Surrogate-model predictions

According to surrogate hybrid DFT (HSE06), Be on Ga's site next to Mo on Ga's site in beta-Ga2O3 (C2/m) has a binding energy (positive if they attract) (Be_Ga(-1) + Mo_Ga(0) → Be_Ga–Mo_Ga(-1)) of 0.09 eV.
According to ML-hybrid DFT (HSE06), In on Hf's site next to interstitial O in monoclinic HfO2 (P21/c) has a binding energy (positive if they attract) (In_Hf(-1) + O_i(-2) → In_Hf–O_i(-3)) of -0.25 eV.